Please note that all values here are machine-learned estimates of the indicated method's results, not actual calculations or measurements. Some random noise has been added.

With the ML-r2SCAN functional, the segregation energy (energy change on moving the dopant from inside the semiconductor to its most stable interface site) for interstitial Pt sitting between the TaC (rock salt) film and the Ge(001) surface (remark: an idealized interface) works out to -3.4 eV.
This section concerns the Te-on-O substitution and a single Pt interstitial side by side in Al2O3 (R-3c) (remark: all defects neutral), whose defect-pair binding energy in ML-HSE06 is 1.85 eV.
The ML-HSE06 functional places the neutral-pair binding energy (positive when the pair is more stable than its separate neutral parts) for the Mo_i defect and an interstitial Sc atom side by side in GaSb at about 0.9 eV.
The ML-HSE06 result for the neutral-pair binding energy of W at an interstitial site and the Al_Ge substitutional defect side by side in SiGe is about 1.5 eV.
Within ML-r2SCAN, the energy of segregation (dopant at the optimal interface site minus dopant in the semiconductor) for a single Sb atom replacing Si at the buried interface of Fe3Si-covered SiGe(110) (remark: an idealized interface) comes to -1.6 eV.
ML-HSE06 | the 1NN complex of Cr on the Ge sublattice with one Zn atom in place of a host Si atom in SiGe, ordered as zinc blende (the real alloy is random) | pair binding energy (neutral charge states, negative if unbound) | 0.2 eV
The ML-HSE06 prediction for the neutral-pair binding energy of substitutional Nb on the Si site and an extra N atom between lattice sites in adjacent positions in the β-Si3N4 lattice is about 4.5 eV.
We report the ML-r2SCAN+rVV10 relaxed film-substrate work of separation for Mo(110) in contact with Sr-ended SrZrO3(101) (orthorhombic perovskite structure) across an interface containing C at an areal density of 13.4 nm^-2 (remark: this method failed a lab check: a work of adhesion's change between two substrates) as 1.1 J/m².
According to ML-HSE06, the incremental binding energy (separate cluster and interstitial minus the combined complex, all neutral) for a single S interstitial added to a monovacancy with two C substituted in its first shell in silicon equals about 5.00 eV.
